| compound | space group | case | method | remark | result |
|---|---|---|---|---|---|
| As2 Pb2 S1 Te4 | Cmmm, No. 65 | - | ML-r2SCAN+rVV10 | - | estimated bandgap 0.16 eV |
| GaAs0.1875Sb0.8125/InP on GaAs(001) | - | - | ML-HSE06 with spin–orbit coupling | this method failed a lab check | CBO (InP relative to GaAs0.1875Sb0.8125) -0.30 eV |
| B4 C4 Mo2 Ta3 W3 | P6/mmm, No. 191 | - | ML-r2SCAN | - | Drude plasma frequency 4.28 eV |
| a-HfO2 covered by crystalline Nb3AlN4 | - | - | ML-r2SCAN | a learned potential made the glass; this method failed a lab check | effective work function of the metal on the dielectric 4.03 eV |
| MgPt2Ge | Pnma | (201) surface | ML-r2SCAN | - | work function φ 4.48 eV |
| Ca4 Pd3 Zn1 | Pmm2, No. 25 | - | ML-r2SCAN | - | bulk elastic modulus 47.1 GPa |
| Ti6Cu9Sb2S3 | P-62m | - | ML-r2SCAN | - | rigidity modulus 53 GPa |
| Ag1 O8 Sc1 Se2 | R-3, No. 148 | - | ML-r2SCAN and r2SCAN+rVV10 | - | static k value 12.7 |